A fitted model's guesses for possibly hypothetical materials (not first-principles results):

We ran ML-r²SCAN+U on LTT Pr2NiO4 and found that its modulus of rigidity is 59 GPa.